{"formula": "Y₄Ni₃Pt", "sg": "Pmm2", "xc": "ML-DFT-r2SCAN", "ħω_p (intraband, unscreened) [eV]": 4.06}
{"formula": "La₂NiCuSi₄", "sg": "Amm2", "xc": "ML-DFT-r2SCAN", "bulk modulus −V(∂P/∂V) [GPa]": 108}
{"formula": "CaLaY₂P₄", "sg": "P2/m", "xc": "ML-r²SCAN+rVV10", "reflectance at the local minimum of the reflection spectrum [%]": 23.3}
{"formula": "Pu₄Na₂O", "sg": "I4/mmm", "xc": "ML-DFT-r2SCAN", "atomic volume [Å³/atom]": 25.4}
{"formula": "Ni₃Pt₂Al", "sg": "Cmmm", "xc": "ML-DFT-r2SCAN", "elastic modulus c12 [GPa]": 179}
{"formula": "N5H5Na", "sg": "Pnma", "xc": "ML-r²SCAN+rVV10 shifted to the HSE06 gap", "refractive index at 589 nm for light polarized along c": 1.63}
{"formula": "MgUCr₄O₁₆", "sg": "P2/c", "xc": "ML-DFT-r2SCAN", "elastic modulus c13 [GPa]": 17}
{"formula": "film of Ta₂N(101̄0) on Mn₂Au(103)", "xc": "ML-r²SCAN+rVV10", "Φ(Ta₂N) − Φ(Mn₂Au) [eV]": -0.29}
{"formula": "MgNi₂Ge₃O₉", "sg": "Pnma", "xc": "ML-r²SCAN+U shifted to the HSE06 gap", "reciprocal dispersive power": 41.9}
{"formula": "LaAlO₃", "sg": "P2₁/m", "xc": "ML-DFT-r2SCAN", "ionic contribution to the dielectric constant": 11.4}
{"formula": "amorphous B40Ta27Y21Bi12 oxide", "xc": "ML-r²SCAN+rVV10", "remark": "a learned potential made the glass", "mean bond length ⟨d⟩ [Å]": 1.981}
{"formula": "FeIr₆Si", "sg": "Fm3̄m", "case": "V_Si[0]", "xc": "ML-DFT-PBEsol", "vacancy-induced change in total magnetic moment [μB]": 0.048}
{"formula": "La2TaIr3Si4", "sg": "P-4m2", "xc": "ML-DFT-r2SCAN", "electronic density of states at the Fermi level N(EF) [per eV per atom]": 0.636}
{"formula": "BaScSe2F", "sg": "P4/mmm", "xc": "ML-r²SCAN shifted to the HSE06 gap", "refractive index at 589 nm for light polarized along c": 2.40}
{"formula": "Co₃Ni₂Ir₃Pd₂₄", "sg": "P4/mmm", "xc": "ML-DFT-r2SCAN", "density of states at the Fermi energy [per eV per atom]": 1.08}
{"formula": "Ba₃La₂S₃O₁₈(010) slab", "sg": "P1̄", "xc": "ML-DFT-r2SCAN", "predicted surface band gap [eV]": 3.95}